ML estimates for known or invented materials

Calculations on amorphous Al43In15Te42 with ML-r2SCAN with HSE06's shift (remark: a learned potential made the glass; this method failed a lab check) yield a predicted Tauc gap energy ET of 1.26 eV.
With ML-r2SCAN with HSE06's shift, we obtain for amorphous Si0.92Ca0.08O1.54N0.25 (remark: a learned potential made the glass; this method failed a lab check) a predicted Tauc gap energy ET of 6.08 eV.
With ML-r2SCAN with HSE06's shift, we obtain for amorphous Nb2O5–Ta2O5–GeO2 (36.3 mol% Nb2O5, 25 mol% Ta2O5, 38.7 mol% GeO2) (remark: a learned potential made the glass; this method failed a lab check) a predicted Tauc gap energy ET of 4.40 eV.
Calculations on amorphous Sr40Al32Fe28 oxide with ML-r2SCAN with HSE06's shift (remark: a learned potential made the glass; this method failed a lab check) yield a predicted Tauc gap energy ET of 4.54 eV.
Calculations on amorphous Ge41S35Te24 with ML-r2SCAN with HSE06's shift (remark: a learned potential made the glass; this method failed a lab check) yield a predicted Tauc gap energy ET of 0.85 eV.
Calculations on amorphous SiO2–HfO2–Al2O3 (92.9 mol% SiO2, 5.1 mol% HfO2, 2 mol% Al2O3) with ML-r2SCAN with HSE06's shift (remark: a learned potential made the glass; this method failed a lab check) yield a predicted Tauc gap energy ET of 6.90 eV.
With ML-r2SCAN with HSE06's shift, we obtain for lanthanum boron zirconium oxynitride glass (La0.81B0.11Zr0.08O1.198N0.228) (remark: a learned potential made the glass; this method failed a lab check) a predicted Tauc gap energy ET of 3.47 eV.
Calculations on amorphous Ge34Te46S20 (at.%) with ML-r2SCAN with HSE06's shift (remark: a learned potential made the glass; this method failed a lab check) yield a predicted Tauc gap energy ET of 0.66 eV.
With ML-r2SCAN with HSE06's shift, we obtain for amorphous Si56Ca36Ti8 oxide (remark: a learned potential made the glass; this method failed a lab check) a predicted Tauc gap energy ET of 4.65 eV.
Calculations on amorphous As29Se71 (at.%) with ML-r2SCAN with HSE06's shift (remark: a learned potential made the glass; this method failed a lab check) yield a predicted Tauc gap energy ET of 1.55 eV.
Calculations on amorphous HfO2–Ta2O5–TiO2–MgO (77.4 mol% HfO2, 7.5 mol% Ta2O5, 8.6 mol% TiO2, 6.5 mol% MgO) with ML-r2SCAN with HSE06's shift (remark: a learned potential made the glass; this method failed a lab check) yield a predicted Tauc gap energy ET of 4.53 eV.
Calculations on amorphous Co84Zn16 oxide with ML-r2SCAN with HSE06's shift (remark: a learned potential made the glass; this method failed a lab check) yield a predicted Tauc gap energy ET of 3.57 eV.
Calculations on amorphous Si44Te42S14 (at.%) with ML-r2SCAN with HSE06's shift (remark: a learned potential made the glass; this method failed a lab check) yield a predicted Tauc gap energy ET of 1.37 eV.
Calculations on amorphous HfO2–La2O3–P2O5 (76.5 mol% HfO2, 16 mol% La2O3, 7.4 mol% P2O5) with ML-r2SCAN with HSE06's shift (remark: a learned potential made the glass; this method failed a lab check) yield a predicted Tauc gap energy ET of 5.66 eV.
With ML-r2SCAN with HSE06's shift, we obtain for amorphous SiO2–ZnO–Al2O3 (68.1 mol% SiO2, 23.8 mol% ZnO, 8.1 mol% Al2O3) (remark: a learned potential made the glass; this method failed a lab check) a predicted Tauc gap energy ET of 5.02 eV.
With ML-r2SCAN with HSE06's shift, we obtain for amorphous Ge28As28Se44 (at.%) (remark: a learned potential made the glass; this method failed a lab check) a predicted Tauc gap energy ET of 1.16 eV.
Calculations on amorphous Ge29Si13Sb17Se41 (at.%) with ML-r2SCAN with HSE06's shift (remark: a learned potential made the glass; this method failed a lab check) yield a predicted Tauc gap energy ET of 0.80 eV.
With ML-r2SCAN with HSE06's shift, we obtain for amorphous Al2O3–HfO2–ZrO2 (23.5 mol% Al2O3, 39.5 mol% HfO2, 37 mol% ZrO2) (remark: a learned potential made the glass; this method failed a lab check) a predicted Tauc gap energy ET of 5.41 eV.
With ML-r2SCAN with HSE06's shift, we obtain for amorphous Sb37Se57S6 (at.%) (remark: a learned potential made the glass; this method failed a lab check) a predicted Tauc gap energy ET of 1.35 eV.
With ML-r2SCAN with HSE06's shift, we obtain for amorphous ZrO2–BaO–SiO2 (36 mol% ZrO2, 32 mol% BaO, 32 mol% SiO2) (remark: a learned potential made the glass; this method failed a lab check) a predicted Tauc gap energy ET of 5.52 eV.
With ML-r2SCAN with HSE06's shift, we obtain for amorphous Sc10Ge7Te33Se50 (at.%) (remark: a learned potential made the glass; this method failed a lab check) a predicted Tauc gap energy ET of 1.01 eV.
Calculations on amorphous Ge6Te46S48 (at.%) with ML-r2SCAN with HSE06's shift (remark: a learned potential made the glass; this method failed a lab check) yield a predicted Tauc gap energy ET of 0.81 eV.
With ML-r2SCAN with HSE06's shift, we obtain for amorphous Sn16Te84 (remark: a learned potential made the glass; this method failed a lab check) a predicted Tauc gap energy ET of 0.28 eV.
Calculations on amorphous SnO2–P2O5–Al2O3 (90.7 mol% SnO2, 5.5 mol% P2O5, 3.8 mol% Al2O3) with ML-r2SCAN with HSE06's shift (remark: a learned potential made the glass; this method failed a lab check) yield a predicted Tauc gap energy ET of 2.55 eV.